Estimated by a model fitted to DFT

Formula & Functional & Remark & Work of separation [J m-2] \\
\hline
RbTmO$_{2}$(0001) (R-3m) covered by Ga(111) (Cmce) & ML-predicted r2SCAN+rVV10 & this method failed a lab check: work of separation & 0.43 \\
Al3Sc(111) on Y2Si2O7(111) (thortveitite structure) & ML-predicted r2SCAN+rVV10 & this method failed a lab check: a work of adhesion's change between two substrates & 0.98 \\